tetragonal CaO2 (001)/hexagonal MgTe (10-10) heterojunction | ML-r²SCAN+rVV10 with HSE06 band edges | VBO (CaO2 − MgTe): -1.6 eV
cubic LiCl (100)/orthorhombic Sr2GeSe4 (100) heterojunction | ML-r²SCAN+rVV10 with HSE06 band edges | VBO (LiCl − Sr2GeSe4): -2.4 eV
orthorhombic GdScO3 (110)/orthorhombic YF3 (010) heterojunction | ML-r²SCAN+rVV10 with HSE06 band edges (remark: 4f levels left out) | VBO (GdScO3 − YF3): 3.4 eV
R-3 MgTiO3(0001) on Pmc21 AlGaN2(100) [wurtzite (11-20)] | ML-r²SCAN+rVV10 with HSE06 band edges | VBO (MgTiO3 − AlGaN2): -2.5 eV
cubic SiC2N4 (100)/cubic PtS (100) heterojunction | ML-r²SCAN+rVV10 with HSE06 band edges | VBO (SiC2N4 − PtS): -1.4 eV
cubic CdTe (110)/cubic Mg3NF3 (100) heterojunction, fit 2 | ML-r²SCAN+rVV10 with HSE06 band edges | VBO (CdTe − Mg3NF3): 1.7 eV
orthorhombic MgTi2O5 (001)/rhombohedral RbDyO2 (10-11) heterojunction | ML-r²SCAN+rVV10 with HSE06 band edges (remark: 4f levels left out) | VBO (MgTi2O5 − RbDyO2): -0.3 eV
orthorhombic BaTiO3 (100)/AlGaP2 (100) (P-4m2) [zincblende (110)] heterojunction, fit 2 | ML-r²SCAN+rVV10 with HSE06 band edges | VBO (BaTiO3 − AlGaP2): -2.5 eV
orthorhombic TlF (001)/hexagonal WSe2 (0001) heterojunction | ML-r²SCAN+rVV10 with HSE06 band edges | VBO (TlF − WSe2): -1.2 eV
Fm-3m NaF(100) on R-3c Al2O3(01-12), fit 3 | ML-r²SCAN+rVV10 with HSE06 band edges | VBO (NaF − Al2O3): -3.0 eV
rhombohedral MgAl2Se4 (0001)/orthorhombic Al2TiO5 (011) heterojunction | ML-r²SCAN+rVV10 with HSE06 band edges | VBO (MgAl2Se4 − Al2TiO5): 2.4 eV
hexagonal ZnO (10-10)/monoclinic As2Se3 (010) heterojunction | ML-r²SCAN+rVV10 with HSE06 band edges | VBO (ZnO − As2Se3): -1.1 eV
orthorhombic Ag3PS4 (010)/orthorhombic InI (001) heterojunction | ML-r²SCAN+rVV10 with HSE06 band edges | VBO (Ag3PS4 − InI): -0.8 eV
P-3m1 La2O3(01-11) on I41/amd ZrSiO4(110) | ML-r²SCAN+rVV10 with HSE06 band edges | VBO (La2O3 − ZrSiO4): 1.6 eV
orthorhombic Cu2HgSiS4 (110)/cubic Si (111) heterojunction | ML-r²SCAN+rVV10 with HSE06 band edges | VBO (Cu2HgSiS4 − Si): -0.6 eV
cubic Li2S (111)/monoclinic BaBiO3 (010) heterojunction, fit 3 | ML-r²SCAN+rVV10 with HSE06 band edges | VBO (Li2S − BaBiO3): -0.6 eV
orthorhombic CaZrO3 (010)/cubic UO3 (100) heterojunction | ML-r²SCAN+rVV10 with HSE06 band edges | VBO (CaZrO3 − UO3): -1.1 eV
tetragonal AgTcO4 (001)/rhombohedral BaTiO3 (11-20) heterojunction | ML-r²SCAN+rVV10 with HSE06 band edges | VBO (AgTcO4 − BaTiO3): -0.5 eV
I41/a SrWO4(001) on Fm-3m BaSe(100) | ML-r²SCAN+rVV10 with HSE06 band edges | VBO (SrWO4 − BaSe): -3.1 eV
GaSe (0001) (P-6m2)/SiO2 (100) (P41212) heterojunction | ML-r²SCAN+rVV10 with HSE06 band edges | VBO (GaSe − SiO2): 3.2 eV
cubic Rb3AuO (100)/monoclinic BiVO4 (010) heterojunction | ML-r²SCAN+rVV10 with HSE06 band edges | VBO (Rb3AuO − BiVO4): 2.0 eV
cubic KTaO3 (110)/monoclinic Ga2Se3 (010) heterojunction | ML-r²SCAN+rVV10 with HSE06 band edges | VBO (KTaO3 − Ga2Se3): -2.8 eV
cubic BaSe (100)/cubic BaSnO3 (110) heterojunction, fit 2 | ML-r²SCAN+rVV10 with HSE06 band edges | VBO (BaSe − BaSnO3): 2.2 eV
P-3m1 MgBr2(0001) on Immm CsS(010) | ML-r²SCAN+rVV10 with HSE06 band edges | VBO (MgBr2 − CsS): -3.9 eV
I4/mmm Bi2O2Se(101) on Pm-3m CsPbF3(100) | ML-r²SCAN+rVV10 with HSE06 band edges | VBO (Bi2O2Se − CsPbF3): -0.1 eV
orthorhombic SnWO4 (110)/tetragonal MnF2 (100) heterojunction | ML-r²SCAN+rVV10 with HSE06 band edges | VBO (SnWO4 − MnF2): 0.7 eV
I4/mmm Li2CN2(101) on Pca21 HfO2(100) | ML-r²SCAN+rVV10 with HSE06 band edges | VBO (Li2CN2 − HfO2): 1.9 eV
hexagonal BN (0001)/rhombohedral SbI3 (01-12) heterojunction | ML-r²SCAN+rVV10 with HSE06 band edges | VBO (BN − SbI3): -0.5 eV
Fm-3m MnSe(100) on P-4m2 AlGaAs2(100) [zincblende (110)], fit 4 | ML-r²SCAN+rVV10 with HSE06 band edges | VBO (MnSe − AlGaAs2): -0.3 eV
rhombohedral BaTiO3 (11-20)/cubic CuI (110) heterojunction | ML-r²SCAN+rVV10 with HSE06 band edges | VBO (BaTiO3 − CuI): -2.6 eV
tetragonal NdSF (001)/cubic ZnS (100) heterojunction, fit 2 | ML-r²SCAN+rVV10 with HSE06 band edges (remark: 4f levels left out) | VBO (NdSF − ZnS): -0.9 eV
tetragonal InGaAs2 (001) [zincblende (100)]/orthorhombic PbZrO3 (001) heterojunction | ML-r²SCAN+rVV10 with HSE06 band edges | VBO (InGaAs2 − PbZrO3): 1.9 eV